Approximate values from a learned model.

vanadyl arsenate [P4/n, No. 85] by ML-r2SCAN and r2SCAN+rVV10 => αe 11 Å³ per formula unit
Bi2As4O13 [P1, No. 1] by ML-r²SCAN => αe 31 Å³ per formula unit
GeH4V(GeH3)O(PO4) [P21] by ML-HSE => αe 17 Å³ per formula unit
MgB2C2 [I4/mcm, No. 140] by ML-HSE => αe 8 Å³ per formula unit
RbCa(CO3)F [P-62m] by ML-HSE => αe 8 Å³ per formula unit
CaMgPbO4 [Imma] by ML-r²SCAN => αe 11 Å³ per formula unit
Nd3MnAlTe7 [P63, No. 173] by ML-HSE => αe 66 Å³ per formula unit
rubidium tetrafluoroaluminate [P4/mbm, No. 127] by ML-HSE => αe 4.8 Å³ per formula unit
VIrO4 [C2/c, No. 15] by ML-HSE => αe 11 Å³ per formula unit
LaBi3O4I4 [R-3m, No. 166] by ML-r²SCAN => αe 46 Å³ per formula unit
Sc3ReO6 [R-3, No. 148] by ML-HSE => αe 16 Å³ per formula unit
Al2Ge2S7 [C2/c, No. 15] by ML-r²SCAN => αe 34 Å³ per formula unit
K4ZnAs2 [R-3m, No. 166] by ML-r2SCAN and r2SCAN+rVV10 => αe 32 Å³ per formula unit
Ca3LaTiIrO9 [P63mc, No. 186] by ML-HSE => αe 26 Å³ per formula unit
Rb2Se3 [Cmc21, No. 36] by ML-HSE => αe 22 Å³ per formula unit
BaCa2FeH8 [P-3m1, No. 164] by ML-r²SCAN => αe 18 Å³ per formula unit
Sc2Hf2O5Se2 [I4/mmm, No. 139] by ML-HSE => αe 25 Å³ per formula unit
DyAl2O4Cl [C2, No. 5] by ML-r²SCAN => αe 11 Å³ per formula unit
Cs2PrCl5 [Pnma, No. 62] by ML-r2SCAN and r2SCAN+rVV10 => αe 24 Å³ per formula unit
Mg3ZnO4 [Cmmm, No. 65] by ML-r²SCAN => αe 8 Å³ per formula unit
CaLaVO4 [P-1, No. 2] by ML-HSE => αe 11 Å³ per formula unit
PbGe4Se9 [C2, No. 5] by ML-r²SCAN => αe 67 Å³ per formula unit
dipraseodymium trioxide [P-3m1, No. 164] by ML-HSE => αe 10 Å³ per formula unit
KNaCl2 [Cmcm] by ML-r2SCAN and r2SCAN+rVV10 => αe 8 Å³ per formula unit